The ML-estimated band gap of Rb2SnF3H3 is 5.30 eV (room temperature).